* Ga2P2Se6 (R-3), N-for-Se substitution (N(Se)): ML-r2SCAN+rVV10 with HSE06 band edges (remark: further charges may be stable) (0/−1) defect level above the top of the valence band 0.3 eV